To the reader: each result here is what a machine-learned model estimates the named functional would give, not a calculation or measurement. Some random noise has been added.

According to estimated r2SCAN, the dopant segregation energy (best interface site relative to the semiconductor interior, negative if the interface is preferred) for the Li_i defect at the buried interface of TiSi2-covered Ge(110) (remark: an idealized interface) equals about -0.9 eV.
For Cr(110) on NbN(110) (rock salt structure) with a sheet density of 3.1e14 H atoms per cm² trapped beneath the film (remark: not checked against measurements), estimated r2SCAN gives the work of adhesion (energy per area to part the interface into relaxed surfaces, leaving the impurity where the energy is lower) as about 3.5 J/m2.
The predicted relaxed interfacial work of separation for Ti-ended Mn5Si3-type Ti5Si3(0001) coated with Cr(110), with 2.1 N atoms per square nanometre at the boundary (remark: not checked against measurements), using estimated r2SCAN, is 3.4 J/m².
The predicted best-site segregation energy (interface minus semiconductor interior) for Te occupying one Si site at the plane of contact between MoN and Si(001) (remark: an idealized interface), using estimated r2SCAN, is -1.7 eV.
The work of adhesion (energy per area to part the interface into relaxed surfaces, leaving the impurity where the energy is lower) obtained with estimated r2SCAN+rVV10 for the Co(0001)/X1 oxyorthosilicate-type La2SiO5(100) interface with 13.3 H atoms per square nanometre (remark: this method failed a lab check: a work of adhesion's change between two substrates) is about 0.59 J/m2.
The predicted cumulative binding energy for the dopant-decorated vacancy In3SbV in silicon (remark: all defects neutral), using estimated HSE06, is 6.44 eV.
The table lists the estimated r2SCAN energy of segregation (dopant at the optimal interface site minus dopant in the semiconductor) for the Mg-on-Si substitution in the interfacial region of amorphous HfO2/Si(001) (remark: an idealized interface; a learned potential made the glass) as -1.17 eV.
Turning to interstitial Au sitting between the MoNi4 film and the Si(111) surface (remark: an idealized interface), the estimated r2SCAN solute segregation energy (energy with the dopant at its preferred interface site less that with it in the semiconductor) amounts to -1.9 eV.
In the estimated HSE06 description of the nearest-neighbour pair of a single Zn atom replacing Ga and Li at an interstitial site in Ga2O3, the binding energy (drop in energy from two distant neutral defects to one neutral pair) is 3.8 eV.
